Surrogate-model predictions

At the ML-estimated r²SCAN+rVV10 level, Pm-3m TiIr3(100) on P-421c Pd4S(110) shows a work of separation per unit area of 5.03 J m⁻².
According to ML-estimated r²SCAN+rVV10, a cubic TaN(100)/cubic GaN(110) junction (remark: this method failed a lab check: work of separation) has a work of separation per unit area of 2.51 J m⁻².
At the ML-estimated r²SCAN+rVV10 level, Cmcm ScSi(010) on P-3m1 AgScSe2(10-14) (remark: this method failed a lab check: work of separation) shows a work of separation per unit area of 1.45 J m⁻².
According to ML-estimated r²SCAN+rVV10, a MoSi2(001)/CaGa2As2(10-14) junction (remark: this method failed a lab check: work of separation) has a work of separation per unit area of 1.26 J m⁻².
According to ML-estimated r²SCAN+rVV10, a Ti2GaN(0001)/YScO3(001) junction (remark: this method failed a lab check: work of separation) has a work of separation per unit area of 2.72 J m⁻².
According to ML-estimated r²SCAN+rVV10, a cubic La(100)/Li2CeP2(0001) junction (remark: this method failed a lab check: work of separation) has a work of separation per unit area of 1.74 J m⁻².
According to ML-estimated r²SCAN+rVV10, a Mo3Ge(100)/AlF3(01-12) junction (remark: this method failed a lab check: work of separation) has a work of separation per unit area of 0.87 J m⁻².
According to ML-estimated r²SCAN+rVV10, a Ti8C5(01-12)/AlSb(110) junction (remark: this method failed a lab check: work of separation) has a work of separation per unit area of 1.81 J m⁻².
At the ML-estimated r²SCAN+rVV10 level, a Nb3Si(110)/TbHg(110) junction shows a work of separation per unit area of 3.05 J m⁻².
At the ML-estimated r²SCAN+rVV10 level, F-43m ZrCoBi(100) on I4/mmm Ba2ZrO4(001) shows a work of separation per unit area of 1.35 J m⁻².
According to ML-estimated r²SCAN+rVV10, Fm-3m ZrO2(111) on I4/mmm Bi2O2Se(112) has a work of separation per unit area of 0.51 J m⁻².
According to ML-estimated r²SCAN+rVV10, the Al(001)/Ga2O3(100) (β-gallia structure) interface (remark: this method failed a lab check: a work of adhesion's change between two substrates) has an interface separation energy of 0.69 J m⁻².